- ScNi2(111) (Fd-3m)/AuZn(100) (Pm-3m): ML-r2SCAN+rVV10 (remark: this method failed a lab check) work of separation per unit area 3.70 J m-2